ML estimates for materials that may not exist

compound	symmetry	system	theory	remark	result
C4H4O4Br2	C2/c	(11-1) surface	an ML model of the study of adsorption in HSE06+D4 (starting from r2SCAN+rVV10's structures)	-	adsorption energy of oxygen from HSE06 with the D4 dispersion correction 2.85 eV
Hf(0001)/1L-ZrSe2 contact	-	-	ML-r2SCAN+rVV10 with HSE06 band edges	this method failed a lab check	n-type SBH 0.36 eV
Ca2 K1 Te4 Y1	Cmmm, #65	-	ML-r2SCAN+rVV10	-	hole effective mass 0.57 m0
amorphous Ga13Si6Te81 (at.%)	-	-	ML-r2SCAN+D3	a learned potential made the glass	formation energy E_f -0.03 eV per atom
(10-10)-oriented Br1 H3 Ra2 surface	P-3m1, #164	from the bulk band edges	ML-r2SCAN meta-GGA	-	VBM depth below vacuum 4.29 eV
Zr3Si2 on β-Ga2O3(010)	-	-	ML-r2SCAN meta-GGA	-	specific interface energy γi -0.92 J m⁻²
Zr2N2Se	P63/mmc	Ce on Zr's site	ML-r2SCAN with HSE06 band edges	further charges may be stable	(0/−1) defect level above the top of the valence band 1.29 eV
Gd1 O5 Sc2	Pbam, #55	-	ML-r2SCAN+U	without LO-TO splitting	maximum zone-center phonon frequency (no LO-TO splitting) 736 cm^-1
amorphous Al73Ca19Si8 oxide	-	-	ML-r2SCAN meta-GGA	a learned potential made the glass	DC dielectric constant 8.8
amorphous Mo65Y35 oxide	-	-	ML-r2SCAN+rVV10	a learned potential made the glass	gravimetric density 5.14 g/cc
LuRh3B2	P6/mmm	neutral B vacancy, B-rich	ML-r2SCAN meta-GGA	-	energy of formation 0.55 eV
amorphous In31La17Se52 (at.%)	-	-	ML-r2SCAN+rVV10	a learned potential made the glass	elastic modulus (E) 38.5 GPa
Ti2Hf3C4	P-3m1	Hf and Ti on each other's sites, charge: 0	ML-r2SCAN meta-GGA	-	total energy change on exchanging the positions of two nearby atoms -0.06 eV
Cu1 Ni1 Pt2 Zr2	P2/m, #10	-	ML-r2SCAN meta-GGA	-	plasma frequency 3.94 eV
Ni1 Pt1 Sm1	P63mc, #186	-	ML-r2SCAN meta-GGA	-	electrical resistivity at 300 K 38.4 μΩ cm
CuF2·2H2O	Pmna, #53	-	ML-r2SCAN+rVV10	-	predicted energy band gap 1.60 eV
Ag4 Rb15 Se20 U3	C2/m, #12	-	ML-r2SCAN+rVV10	-	formation energy -1.21 eV per atom
Ba3Mo2O7	I4/mmm	-	ML-r2SCAN+rVV10	-	predicted energy band gap 0.00 eV
amorphous P2O5–Nb2O5 (83 mol% P2O5, 17 mol% Nb2O5)	-	-	ML-r2SCAN+rVV10	a learned potential made the glass	elastic modulus (E) 58 GPa
Ca1 Nb2 O6	Pnma, #62	-	ML-r2SCAN meta-GGA	-	optical dielectric constant calculated with r2SCAN 4.82
(113)-oriented Cs3 Cu2 F18 Pb4 Tl3 surface	P4/mmm, #123	from the bulk band edges	ML-HSE06 hybrid DFT	-	VBM depth below vacuum 5.31 eV
BaSe(100) on top of Co2Se(110) (I4/mcm)	-	-	ML-r2SCAN+rVV10	this method failed a lab check	W_sep 0.73 J m⁻²
Ag3 Al24 Ir1 Zn8	P1, #1	-	ML-r2SCAN meta-GGA	-	modulus of rigidity 43.8 GPa
Cu2 Np4 O1	Fd-3m, #227	-	ML-r2SCAN meta-GGA	-	αV/3 at 300 K 12.3 ppm/K